Estimated by a model fitted to DFT

compound & method & work of separation W$_{sep}$ [J/m²] \\
\hline
V$_3$Ge(100) (Pm$\bar{3}$n) on a V$_3$Sn(110) (Pm$\bar{3}$n) substrate & surrogate r2SCAN+rVV10 & 5.32 \\